Q: What does ML-r²SCAN give for As2BNa3 in P21/c?
A: The isotropic average of the lattice thermal conductivity tensor at room temperature without isotopic disorder (phonon Boltzmann equation, r2SCAN meta-GGA) is 0.83 W/(m·K).

Task: estimate the ML-r2SCAN+rVV10 result for Al2Ba3P9Tm in P1 (temperature: 300 K).
Answer: lattice thermal conductivity κl in the absence of isotopic disorder 1.83 W/(m·K)

Q: What does ML-r2SCAN+U give for AcAl3O7Sr in Cmm2 (temperature: 300 K)?
A: The lattice thermal conductivity κl in the absence of isotopic disorder is 3.3 W/(m·K).

Q: What does ML-r²SCAN give for KGaTaO4F in Cc (at 300 K)?
A: The lattice thermal conductivity κl in the absence of isotopic disorder is 2.23 W/(m·K).

Q: What does ML-r2SCAN+U give for Hg3Sb4O6F6 in R3 (at 300 K)?
A: The lattice thermal conductivity κl in the absence of isotopic disorder is 0.75 W/(m·K).

Q: What does ML-r²SCAN give for Nb4O14Ta3Y in P-1 (temperature: 300 K)?
A: The lattice thermal conductivity κl in the absence of isotopic disorder is 6.8 W/(m·K).

Task: estimate the ML-r²SCAN result for FMgSe3SnTl2 in Cm (temperature: 300 K).
Answer: lattice thermal conductivity κl in the absence of isotopic disorder 0.48 W/(m·K)

Task: estimate the ML-r2SCAN+U result for F6Fe2Zn in P42/mnm (temperature: 300 K).
Answer: lattice thermal conductivity κl in the absence of isotopic disorder 6.6 W/(m·K)